# Neural-network predictions for known or invented materials (not calculations)

When YAg4Ga2 in I4/mmm is calculated with ML-DFT-r2SCAN, the ρλ is 14.0 ×10⁻¹⁶ Ω m².

We ran ML-r²SCAN+rVV10 on Ti3S4F in P63/mmc and found that its Poisson's coefficient ν is 0.240.